Rough figures, taken from calculations and perturbed at random.

Method: approximate HSE06; property: (0/2−) CTL above the VBM; structure: the (Sr_La + Sr_La) complex in hexagonal lanthanum oxide (P-3m1, no. 164) (remark: the host may rearrange around Sr_La–Sr_La(0)); value: 1.17 eV.
For reference, the approximate r2SCAN (2−/4−) CTL above the VBM for Si on N's site next to Si on N's site in beta-Si3N4 (P63/m) (remark: Si_N–Si_N(-4) may not be converged; some electrons of Si_N–Si_N(-4) may be the host's own) is about 5.22 eV.
The approximate PBE0 (3+/2+) CTL above the VBM for the (S_O + N_O) complex in α-quartz silica (remark: the host may rearrange around N_O–S_O(+3); N_O–S_O(+3) may not be converged; the host may rearrange around N_O–S_O(+2)) is 0.69 eV.
Next is the (F_i + C_Ge) complex in germanium-I, where approximate r2SCAN puts the (+/−) CTL above the VBM at -0.09 eV.
At the approximate PBE0 level, the (+/0) CTL above the VBM for the (Hf_Si + B_Si) complex in alpha-quartz silica (P3_221, no. 154) (remark: the host may rearrange around B_Si–Hf_Si(+1)) is about 0.7 eV.
